# Approximate values from a learned model for known or invented materials (not simulated directly)

ML-r²SCAN+U run on orthorhombic Ni₉Al₁₂Sb₂O₃₀ in Pnma finished: hole eff. mass = 8.1 m₀
ML-r2SCAN run on orthorhombic GaSrNaO₃ in Pna2₁ finished: hole eff. mass = 7.0 m₀
ML-r²SCAN+U+rVV10 run on tetragonal MnCs₄Cl₆ in P4/mnc finished: hole eff. mass = 11.5 m₀
ML-r2SCAN run on Bi4TeO7 in C2/m finished: hole eff. mass = 1.53 m₀
ML-r²SCAN+U run on K3SbCl6·4H2O in Immm finished: hole eff. mass = 6.8 m₀
ML-r²SCAN+rVV10 run on Rb3TlW2S8 in P-3m1 finished: hole eff. mass = 1.49 m₀
ML-r²SCAN+rVV10 run on orthorhombic Cs₄P₂Se₉ in Fdd2 finished: hole eff. mass = 7.0 m₀
ML-r2SCAN run on NaCaSnCl3F2 in Cm finished: hole eff. mass = 1.39 m₀
ML-r²SCAN+rVV10 run on triclinic Tl₂GeS₃ in P-1 finished: hole eff. mass = 0.95 m₀
ML-r²SCAN+rVV10, averaged at 300 K run on tetragonal Cd₃MgCl₂F₆ in P4₂/mnm finished: avg. mh* = 2.64 m₀
ML-r2SCAN run on Cs2(SeH)Br in P21/m finished: hole eff. mass = 4.2 m₀
ML-r2SCAN run on monoclinic Sr₂YbB₂O₆Cl in P2₁/m finished: hole eff. mass = 6.1 m₀